Properties predicted by machine learning for known or invented materials (not first-principles results).

Within ML-r2SCAN, Hf2ZnPd3 (space group R-3m) is found to have a universal anisotropic index of 0.86.